Estimates for ideal, clean interfaces

an InS(101)/Li2Te(111) stack was studied in ML-estimated r2SCAN+rVV10, where its work of separation per unit area equals 0.55 J/m^2. Within ML-estimated r2SCAN+rVV10, a SrHg(110)/hexagonal GaN(11-20) stack (remark: this method failed a lab check: work of separation) is found to have a work of separation per unit area of 1.41 J/m^2. Fm-3m TaC(100) on Fm-3m Rb2SnCl6(100) was studied in ML-estimated r2SCAN+rVV10 (remark: this method failed a lab check: work of separation), where its work of separation per unit area equals 0.34 J/m^2. a Co2FeSi(110)/Lu2Ti2O7(110) stack was studied in ML-estimated r2SCAN+rVV10 (remark: this method failed a lab check: work of separation), where its work of separation per unit area equals 1.37 J/m^2. P213 FeSi(100) on P63/mmc LiO(10-12) was studied in ML-estimated r2SCAN+rVV10, where its work of separation per unit area equals 3.94 J/m^2. Within ML-estimated r2SCAN+rVV10, an InBi(001)/MgO(100) stack (remark: this method failed a lab check: work of separation) is found to have a work of separation per unit area of 0.34 J/m^2. Pm-3m Fe4N(100) on Pm-3m LaMg(110) was studied in ML-estimated r2SCAN+rVV10, where its work of separation per unit area equals 2.52 J/m^2. Ir(001) on PdSi(011) (MnP structure) was studied in ML-estimated r2SCAN+rVV10 (remark: this method has passed no lab check, and failed one on pairs that react), where its interface separation energy equals 4.43 J/m^2. a LaNi2(100)/TaON(100) stack was studied in ML-estimated r2SCAN+rVV10 (remark: this method failed a lab check: work of separation), where its work of separation per unit area equals 2.01 J/m^2. Within ML-estimated r2SCAN+rVV10, a Ru(0001)/Sr(10-10) stack is found to have a work of separation per unit area of 2.47 J/m^2. Within ML-estimated r2SCAN+rVV10, an Ag(100)/LaMg(100) stack is found to have a work of separation per unit area of 1.97 J/m^2. a NiAl(110)/CrB(021) stack was studied in ML-estimated r2SCAN+rVV10, where its work of separation per unit area equals 4.39 J/m^2. Within ML-estimated r2SCAN+rVV10, a Zr2Se(010)/NbC(100) stack is found to have a work of separation per unit area of 2.46 J/m^2. Within ML-estimated r2SCAN+rVV10, a ZnF2(100)/SnO2(100) stack is found to have a work of separation per unit area of 2.4 J/m^2. Within ML-estimated r2SCAN+rVV10, a ZrSi(111)/LaOBr(001) stack (remark: this method failed a lab check: work of separation) is found to have a work of separation per unit area of 0.47 J/m^2. a PtGe(001)/Ta2C(10-10) stack was studied in ML-estimated r2SCAN+rVV10, where its work of separation per unit area equals 4.18 J/m^2.